InFeMg3N4 (space group P2/m) by ML-hybrid DFT (HSE06) → high-frequency dielectric constant 6.17
VCr2BO6 (space group Pna21) by ML-hybrid DFT (HSE06) → high-frequency dielectric constant 4.67
Sr5Zn5Te6Se4O30 (space group P21/c) by ML-hybrid DFT (HSE06) → high-frequency dielectric constant 3.33
Na3RuO4 (space group C2/m) by ML-DFT (r2SCAN) → high-frequency dielectric constant 4.51
Re2ZrO5 (space group Pmmn) by ML-r2SCAN+U and HSE06 → high-frequency dielectric constant 7.77
Sr3Zn2Sn3Se8 (space group Cmmm) by ML-hybrid DFT (HSE06) → high-frequency dielectric constant 9.1
Pd7Co7FeInO24 (space group P2) by ML-r2SCAN+U and HSE06 → high-frequency dielectric constant 8.2
CaLa2O4 (space group Pnma) by ML-DFT (r2SCAN) → high-frequency dielectric constant 4.15
AgGaO5S (space group C2/c) by ML-hybrid DFT (HSE06) → high-frequency dielectric constant 3.13
BiTiO3Br (space group C2/m) by ML-DFT (r2SCAN) → r2SCAN-calculated ε_inf 5.58
HfZnH6C3O6 (space group P-1) by ML-DFT (r2SCAN) → r2SCAN-calculated ε_inf 2.72
H4Li4CrW3O16 (space group Pmm2) by ML-DFT (r2SCAN) → r2SCAN-calculated ε_inf 3.04
CuAuVO5 (space group C2/m) by ML-r2SCAN+U and HSE06 → high-frequency dielectric constant 4.67
TaMg2O4 (space group Imm2) by ML-hybrid DFT (HSE06) → high-frequency dielectric constant 4.13
NiSr2SeO6 (space group I4/m) by ML-hybrid DFT (HSE06) → high-frequency dielectric constant 4.00
CaHf6Mo3AuO25 (space group Cmmm) by ML-hybrid DFT (HSE06) → high-frequency dielectric constant 5.00
AlFeCe3S7 (space group P63) by ML-hybrid DFT (HSE06) → high-frequency dielectric constant 6.05
C16H14Br2N2 (space group P21/c) by ML-r2SCAN and r2SCAN+rVV10 → high-frequency dielectric constant 3.15
Cs2SiP2 (space group Ibam) by ML-r2SCAN and r2SCAN+rVV10 → high-frequency dielectric constant 5.21
HfCrAgS4 (space group Imma) by ML-DFT (r2SCAN) → r2SCAN-calculated ε_inf 8.8
WSn3Sc6Lu6O24 (space group P21/m) by ML-r2SCAN and r2SCAN+rVV10 → high-frequency dielectric constant 4.86
PbSeO3 (space group R3m) by ML-DFT (r2SCAN) → r2SCAN-calculated ε_inf 4.40
Pb4TeCl6 (space group P21/m) by ML-DFT (r2SCAN) → r2SCAN-calculated ε_inf 5.59
AcBaAsSe (space group Pmmn) by ML-DFT (r2SCAN) → r2SCAN-calculated ε_inf 7.45
LiV4I6O24 (space group P-1) by ML-hybrid DFT (HSE06) → high-frequency dielectric constant 4.43
BaLa6S20P4 (space group P-1) by ML-hybrid DFT (HSE06) → high-frequency dielectric constant 5.40
W8HfRhLu14O48 (space group P4/mmm) by ML-HSE06, on the structure from r2SCAN → high-frequency dielectric constant (HSE06) 4.60
BaSrInF7 (space group P21/c) by ML-DFT (r2SCAN) → r2SCAN-calculated ε_inf 2.31
MgAg2SiSeS3 (space group Cm) by ML-HSE06, on the structure from r2SCAN → high-frequency dielectric constant (HSE06) 5.20
Be2CaO3 (space group Cmc21) by ML-DFT (r2SCAN) → r2SCAN-calculated ε_inf 3.16
NH4Fe(HCO2)Br2 (space group C2/c) by ML-r2SCAN+U+rVV10 and HSE06 → high-frequency dielectric constant 2.94
Ti4Mg3CaO12 (space group I4mm) by ML-r2SCANh → high-frequency dielectric constant 4.69